Surrogate-model predictions for possibly hypothetical materials (not simulated directly)

When RbSH (I4/m) is calculated with ML-r²SCAN+rVV10 (remark: without LO-TO splitting), the maximum zone-center phonon frequency (no LO-TO splitting) is 2701 1/cm. When Mg₃W₂O₉ (R3̄c) is calculated with ML-HSE06 hybrid DFT (remark: without LO-TO splitting), the maximum zone-center phonon frequency (no LO-TO splitting) is 952 1/cm. When Sb₂Te₃ (P3̄m1) is calculated with ML-r²SCAN+rVV10 (remark: without LO-TO splitting), the maximum zone-center phonon frequency (no LO-TO splitting) is 168 1/cm. When KNaHf₄Ag₆O₁₂ (Cmc2₁) is calculated with ML-r²SCAN+U (remark: without LO-TO splitting), the maximum zone-center phonon frequency (no LO-TO splitting) is 734 1/cm. We ran ML-r2SCAN meta-GGA on Mg2CaWN4 (Imma) (remark: without LO-TO splitting) and found that its maximum zone-center phonon frequency (no LO-TO splitting) is 903 1/cm. When YScC₃N₆ (Amm2) is calculated with ML-r2SCAN meta-GGA (remark: without LO-TO splitting), the maximum zone-center phonon frequency (no LO-TO splitting) is 2244 1/cm. We ran ML-r2SCAN meta-GGA on HgCu₂PSeS₃ (P1) (remark: without LO-TO splitting) and found that its maximum zone-center phonon frequency (no LO-TO splitting) is 490 1/cm. We ran ML-r2SCAN meta-GGA on OsTi3S6 (P-31c) (remark: without LO-TO splitting) and found that its maximum zone-center phonon frequency (no LO-TO splitting) is 399 1/cm. When TbB₃O₆ (Pca2₁) is calculated with ML-r²SCANh (remark: without LO-TO splitting), the maximum zone-center phonon frequency (no LO-TO splitting) is 1344 1/cm. We ran ML-r²SCAN+rVV10 on AgAl₂AsS₂ (I4̄m2) (remark: without LO-TO splitting) and found that its maximum zone-center phonon frequency (no LO-TO splitting) is 462 1/cm. We ran ML-r2SCAN meta-GGA on AgGe₁₅Te₈Se₈ (I4₁/amd) (remark: without LO-TO splitting) and found that its maximum zone-center phonon frequency (no LO-TO splitting) is 184 1/cm. We ran ML-r²SCAN+U on Ba3FeSn2O9 (P-3m1) (remark: without LO-TO splitting) and found that its maximum zone-center phonon frequency (no LO-TO splitting) is 679 1/cm. We ran ML-r²SCAN+rVV10 on LiMgBr₃ (R3̄) (remark: without LO-TO splitting) and found that its maximum zone-center phonon frequency (no LO-TO splitting) is 310 1/cm. We ran ML-r²SCAN+rVV10 on Cu₂HgGeIr₃Au₃S₁₀ (P2₁/c) (remark: without LO-TO splitting) and found that its maximum zone-center phonon frequency (no LO-TO splitting) is 430 1/cm. When WAs (I41md) is calculated with ML-r2SCAN meta-GGA (remark: without LO-TO splitting), the maximum zone-center phonon frequency (no LO-TO splitting) is 277 1/cm. When KMgVO₄ (Cmcm) is calculated with ML-r2SCAN meta-GGA (remark: without LO-TO splitting), the maximum zone-center phonon frequency (no LO-TO splitting) is 926 1/cm. When Cs₂MgZn₂Se₄ (C2/m) is calculated with ML-r²SCAN+rVV10 (remark: without LO-TO splitting), the maximum zone-center phonon frequency (no LO-TO splitting) is 277 1/cm. When Zn₂Ga₈Pb₅O₁₉ (Cmc2₁) is calculated with ML-r2SCAN meta-GGA (remark: without LO-TO splitting), the maximum zone-center phonon frequency (no LO-TO splitting) is 778 1/cm. When K2TbBiWSO10 (P-1) is calculated with ML-r2SCAN meta-GGA (remark: without LO-TO splitting), the maximum zone-center phonon frequency (no LO-TO splitting) is 1105 1/cm. When Co(ClO₃)₂ (P6̄m2) is calculated with ML-r2SCAN meta-GGA (remark: without LO-TO splitting), the maximum zone-center phonon frequency (no LO-TO splitting) is 1101 1/cm. When SrAg₂O₂ (I4₁/amd) is calculated with ML-r2SCAN meta-GGA (remark: without LO-TO splitting), the maximum zone-center phonon frequency (no LO-TO splitting) is 531 1/cm. We ran ML-r2SCAN meta-GGA on Cs3KLi2As2O8 (C2/m) (remark: without LO-TO splitting) and found that its maximum zone-center phonon frequency (no LO-TO splitting) is 850 1/cm. We ran ML-r²SCAN+rVV10 on Rb₂Ga₂As₂O (P3̄1m) (remark: without LO-TO splitting) and found that its maximum zone-center phonon frequency (no LO-TO splitting) is 659 1/cm. We ran ML-r²SCAN+U on C₈H₉NO₉Zn (P1̄) (remark: without LO-TO splitting) and found that its maximum zone-center phonon frequency (no LO-TO splitting) is 3597 1/cm. When Ti₄SnO₁₀ (P1̄) is calculated with ML-HSE06 hybrid DFT (remark: without LO-TO splitting), the maximum zone-center phonon frequency (no LO-TO splitting) is 830 1/cm. When scheelite-type KReO₄ is calculated with ML-HSE06 hybrid DFT (remark: without LO-TO splitting), the maximum zone-center phonon frequency (no LO-TO splitting) is 1013 1/cm. When Cs₃K₂Tl₅Te₁₅N₁₀ (Pna2₁) is calculated with ML-r²SCAN+rVV10 (remark: without LO-TO splitting), the maximum zone-center phonon frequency (no LO-TO splitting) is 1444 1/cm. We ran ML-r2SCAN meta-GGA on Tb5O4(TeO3)2Cl3 (C2/m) (remark: without LO-TO splitting) and found that its maximum zone-center phonon frequency (no LO-TO splitting) is 851 1/cm. We ran ML-r²SCAN+rVV10 on Ni₈As₂P (I4/mmm) (remark: without LO-TO splitting) and found that its maximum zone-center phonon frequency (no LO-TO splitting) is 378 1/cm. When Ba₃Al₂PbO₇ (Pmn2₁) is calculated with ML-r2SCAN meta-GGA (remark: without LO-TO splitting), the maximum zone-center phonon frequency (no LO-TO splitting) is 835 1/cm. We ran ML-r2SCAN meta-GGA on BaTi(BO₃)₂ (R3̄) (remark: without LO-TO splitting) and found that its maximum zone-center phonon frequency (no LO-TO splitting) is 1255 1/cm. We ran ML-r2SCAN meta-GGA on MoCuCdSiS₄ (I4̄) (remark: without LO-TO splitting) and found that its maximum zone-center phonon frequency (no LO-TO splitting) is 511 1/cm.